* CdCu<sub>2</sub>Ca<sub>6</sub> in P-62m: ML-r²SCAN+rVV10 predicted band-gap energy 0.00 eV
* amorphous B47Ni42Ti11 oxide: ML-r²SCAN+rVV10 (remark: a learned potential made the glass) modulus of elasticity 74 GPa
* HgZn3S4 in P-43m, Zn migration by the interstitial mechanism, charge: 2, path: the easiest: ML-r²SCAN on a learned potential's paths E<sub>m</sub> 0.76 eV
* Sc<sub>2</sub>S<sub>3</sub> in Fddd, S vacancy defect (Vac<sub>S</sub>): ML-r²SCAN with HSE06 band edges (remark: further charges may be stable) trap level E<sub>t</sub> − E<sub>v</sub> (+1/0) 1.96 eV